C8H20K6O4S2 in P-1 was studied in ML-HSE06, where its predicted band gap equals 4.95 eV.